tetragonal Ti₃MgY₂As₄ [I4mm] | ML-DFT-r2SCAN | width of the hyperbolic region: 0.000 eV
tetragonal CoDyN₅ [P4/mmm] | ML-DFT-r2SCAN | width of the hyperbolic region: 0.133 eV
CaMg4In2PtRh [P4/mmm] | ML-DFT-r2SCAN | width of the hyperbolic region: 0.000 eV
La2Sn3Pd6Au3 [Cm] | ML-DFT-r2SCAN | width of the hyperbolic region: 0.000 eV
monoclinic RuLa₄Se₂S [P2/m] | ML-r²SCAN+rVV10 | width of the hyperbolic region: 0.000 eV
SrCu2InSe4 [P2/c] | ML-DFT-r2SCAN | width of the hyperbolic region: 0.238 eV
hexagonal ZrHfTbGe₄ [P6̄c2] | ML-DFT-r2SCAN | width of the hyperbolic region: 0.000 eV
tetragonal Zn₃CuTa₄ [P4/mmm] | ML-DFT-r2SCAN | width of the hyperbolic region: 0.000 eV
tetragonal Ti₄Si [P4/nmm] | ML-DFT-r2SCAN | width of the hyperbolic region: 0.000 eV
monoclinic ZnAu₈Ge₂ [C2/m] | ML-DFT-r2SCAN | width of the hyperbolic region: 0.000 eV
YRu2GaC [Cmcm] | ML-DFT-r2SCAN | width of the hyperbolic region: 0.000 eV
orthorhombic CoBiBa [Pnma] | ML-DFT-r2SCAN | width of the hyperbolic region: 0.000 eV